Output of a DFT surrogate for possibly hypothetical materials:

NaBa2WO4N [P212121]; ML-r2SCAN; electronic contribution to the dielectric constant 3.94
monolayer ZrSe2 supported on PtTe; ML-r²SCAN+rVV10 with HSE06 band edges (remark: this method failed a lab check); E_c − E_F at the interface 0.24 eV
SrGdCuTe3 [Cmcm]; ML-r2SCAN (remark: without LO-TO splitting); highest-frequency Γ mode without LO–TO splitting 157 cm⁻¹
AlGaCu2TeCl3 [I-42m], Ga-on-Cu antisite; ML-HSE06 (remark: further charges may be stable); trap level E_t − E_v (0/+1) 0.78 eV
a-Si0.85La0.09Ta0.06O0.992N0.662; ML-HSE06 (remark: a learned potential made the glass); predicted band gap including tail states 3.82 eV
monolayer arsenene supported on Cd (10-10); ML-r²SCAN+rVV10; unrelaxed separation energy per unit area 0.39 J/m^2
Ga3AlCl6 [Cmc21]; ML-r²SCAN+rVV10; predicted E_gap 3.43 eV
Tb9Ta4Sb3O31 [Cmcm]; ML-r2SCAN; static relative permittivity 24.6
InSnSiAs [R3m]; ML-r²SCAN+rVV10; predicted E_gap 0.09 eV
amorphous Sb8Te9Si83; ML-HSE06 (remark: a learned potential made the glass); predicted band gap E_g excluding band-tail states 1.77 eV
Lu2Al7Zn7P7S10 [Pmm2]; ML-r²SCAN+rVV10; κ_L (avg., isotopically pure, 300 K, r2SCAN-BTE) 8.7 W/(m·K)
(0 0 1)-oriented CsCaAs surface [P4/nmm]; ML-r2SCAN; ionization energy 2.01 eV
Cu2CTe3 [Imm2]; ML-r²SCAN+rVV10; shear modulus μ 24.8 GPa
YGa2 (10-11)/InGaN2 (100) [wurtzite (11-20)] interface; ML-r²SCAN+rVV10 (remark: this method failed a lab check); work of separation W_sep 2.13 J/m^2
interface of ZnS0.125Te0.875 with In0.6875Al0.3125As0.3125P0.6875, coherently strained to (110)-oriented GaSb; ML-HSE06 + spin-orbit coupling (remark: this method failed a lab check); band offset CBM(second layer) − CBM(first layer) -0.82 eV
(1 0 0)-oriented F2PbIrP4 surface [I-4]; ML-r2SCAN; E_ads(H) from r2SCAN -0.38 eV
interface of In0.5Ga0.5As with InAs0.9375P0.0625, coherently strained to (001)-oriented In0.25Ga0.75As; ML-HSE06 + spin-orbit coupling (remark: this method failed a lab check); band offset VBM(first layer) − VBM(second layer) -0.14 eV
TiTaSe4 [P2/m], neutral missing Se atom, Se-rich; ML-r2SCAN; formation energy E_f 2.53 eV
Zn2SnGeN4 [Pna21]; ML-r²SCAN+rVV10; bulk modulus B_0 171 GPa
BaLu2Si3O10 [P21/m]; ML-HSE06; electronic contribution to the dielectric constant 2.95
sodium yttrium sulfide (NaYS2) [R-3m], (0001) face; ML-r²SCAN+rVV10; ionization energy 3.60 eV
SrI2 bilayer; ML-r²SCAN+rVV10 (remark: this method failed a lab check); ideal work of separation 0.180 J/m^2
Re solute in Pt at 750 K; ML-r2SCAN; free energy of solute segregation to grain boundaries 0.00 eV
Pd2Mn3O8 [Cc], at 300 K; ML-r²SCAN+U; lattice thermal conductivity κ_pure of isotopically pure material 14.5 W/(m·K)